Machine-learning estimates, not calculations

Compound; Space group; Case; Theory; Remark; Result
MgO; Fm-3m; interstitial Be next to interstitial F; ML-estimated HSE; shallow levels aren't counted; (1+/1−) thermodynamic transition level above the valence band edge 5.9 eV
monoclinic zirconium oxide; P2_1/c; (Si_O–I_O) defect complex; ML-predicted HSE; shallow levels aren't counted; (1+/1−) thermodynamic transition level above the valence band edge 3.28 eV
HfZrO4 (hafnium zirconate); Pc; (Mn_Hf–Al_Hf) defect complex, alloy in an ordered configuration; ML-predicted HSE; shallow levels aren't counted; (2−/3−) thermodynamic transition level above the valence band edge 3.03 eV
wurtzite GaN; P63mc; S on N's site next to Sr on Ga's site; ML-estimated HSE; shallow levels aren't counted; (1+/0) thermodynamic transition level above the valence band edge 0.39 eV
diamond cubic elemental silicon; -; (Fe_i–Zn_Si) defect complex; surrogate HSE; shallow levels aren't counted; (0/1−) thermodynamic transition level above the valence band edge 0.63 eV
ceria (CeO2); Fm-3m; interstitial Fe next to interstitial K; ML-estimated HSE; shallow levels aren't counted; (4+/3+) thermodynamic transition level above the valence band edge 1.44 eV
m-hafnium dioxide; -; (Cu_i–V_Hf) defect complex; ML-predicted HSE; shallow levels aren't counted; (1+/1−) thermodynamic transition level above the valence band edge 1.42 eV
cubic Sc2O3; Ia-3; Na on Sc's site next to Zr on Sc's site; ML-HSE; shallow levels aren't counted; (1−/3−) thermodynamic transition level above the valence band edge 5.67 eV
4H-carborundum; -; (Y_C–P_Si) defect complex; surrogate HSE; shallow levels aren't counted; (1+/0) thermodynamic transition level above the valence band edge 1.44 eV
wurtzite aluminium nitride; -; (V_N–K_Al) defect complex; surrogate HSE; shallow levels aren't counted; (0/1−) thermodynamic transition level above the valence band edge 2.45 eV
alpha-quartz GeO2; P3121; Mo on Ge's site next to interstitial Co; surrogate HSE; shallow levels aren't counted; (2+/1+) thermodynamic transition level above the valence band edge 2.33 eV
α-aluminium oxide; -; (Fe_i–P_Al) defect complex; ML-predicted HSE; shallow levels aren't counted; (2+/1+) thermodynamic transition level above the valence band edge 4.26 eV